| formula | space group | case | theory | remark | transition level above valence band (+1/0) [eV] |
|---|---|---|---|---|---|
| monoclinic AgLaCaTe<sub>3</sub> | P2<sub>1</sub>/m, No. 11 | point defect Mg<sub>La</sub> | ML-r²SCAN+rVV10 with HSE06 band edges | further charges may be stable | 0.07 |
| tetragonal Al<sub>2</sub>GeTe | I-42d, No. 122 | point defect Te<sub>Al</sub> | ML-HSE06 | further charges may be stable | 0.32 |
| Cs2NaErCl6 | Fm-3m | O on Cl's site | ML-r²SCAN+rVV10 with HSE06 band edges | further charges may be stable; 4f levels left out | 1.70 |
| monoclinic GaZnCuSe<sub>3</sub> | Cm, No. 8 | point defect Co<sub>Cu</sub> | ML-HSE06 | further charges may be stable | 0.90 |
| trigonal ZrMgBa<sub>2</sub>S<sub>5</sub> | P3, No. 143 | vanadium on the Zr site | ML-HSE06 | further charges may be stable | 0.31 |
| Tl3Bi3US8 | R-3m | S on U's site | ML-r²SCAN+rVV10 with HSE06 band edges | further charges may be stable | 0.37 |
| monoclinic HgAg<sub>2</sub>GeTe<sub>2</sub>S<sub>2</sub> | C2, No. 5 | point defect I<sub>Te</sub> | ML-HSE06 | further charges may be stable | 0.85 |
| tetragonal lanthanum copper oxyselenide | P4/nmm, No. 129 | point defect Zr<sub>La</sub> | ML-HSE06 | further charges may be stable | 1.63 |
| monoclinic GaMgAgSe<sub>3</sub> | Cm, No. 8 | point defect Mg<sub>Ag</sub> | ML-r²SCAN+rVV10 with HSE06 band edges | further charges may be stable | 1.27 |
| rhombohedral MoLa<sub>6</sub>O<sub>12</sub> | R-3, No. 148 | point defect N<sub>O</sub> | ML-HSE06 | further charges may be stable | 1.60 |
| CaCuSeF | I-42d | Se vacancy | ML-DD-RSH-CAM | further charges may be stable | 1.25 |
| tetragonal SnBaP<sub>2</sub> | I-42d, No. 122 | point defect V<sub>P</sub> | ML-DD-RSH-CAM | further charges may be stable | 0.73 |
| monoclinic K<sub>3</sub>NO<sub>3</sub>S | P2<sub>1</sub>/m, No. 11 | point defect S<sub>O</sub> | ML-r²SCAN with HSE06 band edges | further charges may be stable | 0.81 |
| MgZn2Se3 | Cc | Sn on Mg's site | ML-HSE06 | further charges may be stable | 1.65 |
| orthorhombic indium gallium zinc oxide | Cmcm, No. 63 | point defect H<sub>i</sub> | ML-HSE06 | further charges may be stable | 2.72 |
| tetragonal ordered PbZr<sub>0.5</sub>Ti<sub>0.5</sub>O<sub>3</sub> | P4mm, No. 99 | point defect N<sub>O</sub> | ML-HSE06 | further charges may be stable | 0.79 |